Machine-learning estimates, not calculations

Calculations on a CaHBr(001)/Rb2Se(110) stack with surrogate r2SCAN+rVV10 yield a work of separation of 0.2 J/m². Calculations on Im-3m Li(100) on P63/mmc C(0001) with surrogate r2SCAN+rVV10 yield a work of separation of 0.8 J/m². With surrogate r2SCAN+rVV10, we obtain for a SnS(100)/AlSb(111)A stack a work of separation of 0.5 J/m². Calculations on a CdSnP2(101)/TiO2(110) [P42/mnm] stack with surrogate r2SCAN+rVV10 yield a work of separation of 0.6 J/m². With surrogate r2SCAN+rVV10, we obtain for a MgPd(111)/TbZn(110) stack a work of separation of 2.6 J/m². Calculations on C2/m TaTe2(20-1) on P6/mmm SrPd5(0001) with surrogate r2SCAN+rVV10 yield a work of separation of 1.7 J/m². With surrogate r2SCAN+rVV10, we obtain for I4/mmm Mn2Au(001) on P-3m1 La2O3(0001) (remark: this method failed a lab check: work of separation) a work of separation of 1.5 J/m². Calculations on Pm-3m ScPd3(110) on C2/m Ti8Se3(20-1) with surrogate r2SCAN+rVV10 yield a work of separation of 4.3 J/m².